Estimated by a model fitted to DFT

The first-neighbour pair formed by one F atom in an interstitial position and one Nb atom in place of a host Hf atom in monoclinic HfO2 was studied in estimated HSE06, where its energy released by the reaction Nb_Hf(0) + F_i(-1) → Nb_Hf–F_i(-1) equals 0.14 eV.

Within estimated HSE06, the C_Al-Mn_i complex in θ-Al2O3 is found to have a binding energy (positive if they attract) (C_Al(-2) + Mn_i(-1) → C_Al–Mn_i(-3)) of 3.02 eV.